Formula  Symmetry  System  Method  Remark  Result
Zn3CaGe4  I-4m2, #119  -  ML-DFT (r2SCAN)  -  predicted VBM–CBM gap 0.0 eV
Ga2CdSeS3  P1, #1  -  ML-DFT (r2SCAN)  -  incompressibility 41 GPa
amorphous Zr89Ti6La5 oxide  -  -  ML-r2SCAN+rVV10  a learned potential made the glass  energy of formation ΔEf -3.7 eV per atom
ordered FeGa2.5Al0.5  P21, #4  -  ML-DFT (r2SCAN)  without LO-TO splitting  highest Γ-point phonon frequency 364 cm^-1
SrNa2Ge2S6  Cc, #9  -  ML-DFT (r2SCAN)  -  low-frequency dielectric constant 9
a-Ge10As40Se50 (at.%)  -  -  ML-r2SCAN+rVV10  a learned potential made the glass  energy of formation ΔEf -0.1 eV per atom
crystalline TaZrN2 on an amorphous SiO2 substrate  -  -  ML-DFT (r2SCAN)  a learned potential made the glass; this method failed a lab check  effective work function 4.4 eV
In2Cu5Mn  P4/mmm, #123  -  ML-DFT (r2SCAN)  -  plasma frequency 6.3 eV
PtP2O6  Pmna, #53  -  ML-DFT (r2SCAN)  -  low-frequency dielectric constant 4.7
body-centered tetragonal Pa(110)/tetragonal HgCdTe2(001) [zincblende (100)]  -  -  ML-r2SCAN+rVV10 with HSE06 band edges  this method failed a lab check  electron injection barrier -0.4 eV
Y2PuGe2Te  P-1  (111) surface  ML-DFT (r2SCAN)  -  surface energy 0.8 J/m²
a-Ge67As9Sb8Te16 (at.%)  -  -  an ML model of a learned potential  -  volumetric mass density 5.2 g/cc